ML-r2SCAN+rVV10 with HSE06 band edges predicts that TiN(001) on GaN(11−20) (wurtzite structure) has a φ_Bn of 0.78 eV.
ML-r2SCAN and r2SCAN+rVV10 gives ScGaHfSe4 in P21/m an ε(0) of 27.1.
ML-r2SCAN, quasi-harmonic to first order gives PoSn2O6 in Cmmm a mean linear thermal expansion coefficient at 300 K from r2SCAN of 5.1 ppm/K.
ML-HSE06 hybrid DFT predicts that glassy 30.3La2O3-62.1SiO2-7.6Al2O3 (mol%) (remark: a learned potential made the glass) has an estimated band gap including tail states of 5.70 eV.
ML-r2SCAN meta-GGA gives the (10-14) NaHgF6 surface in R-3 (from the bulk band edges) an IP of 8.95 eV.
ML-GW (G₀W₀@HSE06) predicts that LiTmS2 in R-3m (remark: 4f levels left out) has an estimated bandgap energy of 3.88 eV.
ML-r2SCAN meta-GGA predicts that Pr7Si3 in P63mc has a compression modulus of 48.2 GPa.
ML-r2SCAN+rVV10 gives YNiBi(100) [F-43m] on top of GeAsSe(001) [Pnna] (remark: this method failed a lab check) an interface separation energy of 1.13 J/m2.
ML-r2SCAN+rVV10 gives C16H15Sb3O2 in Cc a valence-band hole effective mass of 6.6 m0.
ML-r2SCAN+rVV10 predicts that RbErTe2 in R-3m has an electron effective mass of 0.46 m0.
ML-r2SCAN meta-GGA gives Lu2AlSb2S6 in P-3m1 a rigidity modulus of 12.1 GPa.
ML-r2SCAN meta-GGA predicts that melt-quenched amorphous Co92Ge8 (remark: a learned potential made the glass) has a formation energy relative to the pure elements of 0.09 eV per atom.